| compound | symmetry | method | remark | result |
|---|---|---|---|---|
| Zr$_3$Ga$_2$/Ge (110) interface | - | ML-r2SCAN with HSE06 band edges | this method failed a lab check | electron barrier 0.5 eV |
| Ba$_3$Ga$_4$Cd$_2$P$_4$ | P$\bar{3}$m1, #164 | ML-r2SCAN | - | formation energy -0.7 eV/atom |
| ZnSn2Sb2 | I-43m | ML-HSE06 | - | estimated band gap 0.4 eV |
| Rb3ErBi2S6 | P2/m | ML-r2SCAN+rVV10 | - | hole mass 1.0 m_e |